Predictions of a model fitted to DFT (not first-principles results).

Calculations on Al$_{15}$Cl$_8$F$_{27}$O$_{10}$Pa$_2$ (No. 12) with ML-DFT (r2SCAN) yield a predicted minimum direct band gap with spin-orbit coupling of 2.6 eV.

Calculations on FrAgF4 (P4/mbm) with ML-DFT (r2SCAN) yield a predicted minimum direct band gap with spin-orbit coupling of 1.9 eV.

Calculations on Br$_5$CaHgIn (No. 2) with ML-r²SCAN+rVV10 yield a predicted minimum direct band gap with spin-orbit coupling of 2.4 eV.

Calculations on Rb14Y2Ag8As7F49 (Fm-3m) with ML-hybrid DFT (HSE06) yield a predicted minimum direct band gap with spin-orbit coupling of 3.7 eV.

With ML-DFT (r2SCAN), we obtain for CrO$_5$SbTi (No. 81) a predicted minimum direct band gap with spin-orbit coupling of 1.5 eV.

Calculations on PbRb$_2$S$_2$ (No. 14) with ML-hybrid DFT (HSE06) yield a predicted minimum direct band gap with spin-orbit coupling of 2.1 eV.

Calculations on BaCa$_6$K$_2$Te$_{10}$Zr (No. 12) with ML-r²SCAN+rVV10 yield a predicted minimum direct band gap with spin-orbit coupling of 1.0 eV.

Calculations on F$_2$O$_4$PRb$_5$ (No. 38) with ML-r²SCAN+rVV10 yield a predicted minimum direct band gap with spin-orbit coupling of 4.0 eV.

Calculations on CuHfKSe$_3$ (No. 63) with ML-hybrid DFT (HSE06) yield a predicted minimum direct band gap with spin-orbit coupling of 1.1 eV.

Calculations on Na3Pb2US6 (C2/m) with ML-hybrid DFT (HSE06) yield a predicted minimum direct band gap with spin-orbit coupling of 2.1 eV.

Calculations on HfO$_8$W$_2$ (No. 164) with ML-hybrid DFT (HSE06) yield a predicted minimum direct band gap with spin-orbit coupling of 5.4 eV.

With ML-DFT (r2SCAN), we obtain for O$_2$SnSr$_2$Te$_2$ (No. 12) a predicted minimum direct band gap with spin-orbit coupling of 1.4 eV.

With ML-r²SCAN+rVV10, we obtain for K5AgO2Te (P4/mmm) a predicted minimum direct band gap with spin-orbit coupling of 1.8 eV.

With ML-hybrid DFT (HSE06), we obtain for O$_4$Sm$_2$TeTi (No. 14) (remark: 4f levels left out) a predicted minimum direct band gap with spin-orbit coupling of 1.8 eV.

Calculations on CsK2At3 (P-3m1) with ML-hybrid DFT (HSE06) yield a predicted minimum direct band gap with spin-orbit coupling of 3.1 eV.

Calculations on B$_4$Ga$_3$Se$_{12}$Y (No. 155) with ML-GW (G0W0 from r²SCAN) yield a predicted minimum direct band gap with spin-orbit coupling of 3.1 eV.

Calculations on BiF$_{12}$LaTlY (No. 2) with ML-DFT (r2SCAN) yield a predicted minimum direct band gap with spin-orbit coupling of 3.6 eV.

With ML-DFT (r2SCAN), we obtain for AgCoH$_6$Rb$_2$ (No. 164) a predicted minimum direct band gap with spin-orbit coupling of 2.2 eV.

Calculations on CsMoO$_6$Sb (No. 46) with ML-hybrid DFT (HSE06) yield a predicted minimum direct band gap with spin-orbit coupling of 3.9 eV.

Calculations on Ag$_3$NaO$_{24}$Ru$_2$S$_6$ (No. 12) with ML-hybrid DFT (HSE06) yield a predicted minimum direct band gap with spin-orbit coupling of 1.9 eV.

Calculations on F$_7$GdH$_4$SnZr (No. 53) with ML-DFT (r2SCAN) yield a predicted minimum direct band gap with spin-orbit coupling of 4.0 eV.

With ML-DFT (r2SCAN), we obtain for orthorhombic O$_4$SnW a predicted minimum direct band gap with spin-orbit coupling of 1.5 eV.

With ML-r²SCAN+rVV10, we obtain for CaSe$_4$SnZn (No. 40) a predicted minimum direct band gap with spin-orbit coupling of 1.9 eV.

With ML-r²SCAN+rVV10, we obtain for C$_{18}$H$_{26}$F$_{12}$CaNa$_2$P$_2$S$_2$ (No. 2) a predicted minimum direct band gap with spin-orbit coupling of 3.5 eV.

With ML-r²SCAN+rVV10, we obtain for Ba$_5$Ga$_2$Sb$_6$ (No. 55) a predicted minimum direct band gap with spin-orbit coupling of 0.2 eV.

With ML-hybrid DFT (HSE06), we obtain for B$_2$O$_{11}$Te$_4$ (No. 42) a predicted minimum direct band gap with spin-orbit coupling of 4.7 eV.

With ML-r²SCAN+rVV10, we obtain for Cs$_6$K$_9$Sb$_5$ (No. 164) a predicted minimum direct band gap with spin-orbit coupling of 1.0 eV.

Calculations on Cs$_2$H$_{18}$K$_2$LiNa$_4$Rh$_3$ (No. 164) with ML-DFT (r2SCAN) yield a predicted minimum direct band gap with spin-orbit coupling of 3.0 eV.

Calculations on Nb$_3$NpS$_{16}$Y$_4$ (No. 1) with ML-hybrid DFT (HSE06) yield a predicted minimum direct band gap with spin-orbit coupling of 1.1 eV.

With ML-hybrid DFT (HSE06), we obtain for Cs3Ga2F9 (P321) a predicted minimum direct band gap with spin-orbit coupling of 8.2 eV.

Calculations on Cd$_2$In$_4$S$_8$Se$_3$Tl$_2$ (No. 15) with ML-hybrid DFT (HSE06) yield a predicted minimum direct band gap with spin-orbit coupling of 1.5 eV.

With ML-hybrid DFT (HSE06), we obtain for In$_4$PbSe$_7$ (No. 31) a predicted minimum direct band gap with spin-orbit coupling of 2.3 eV.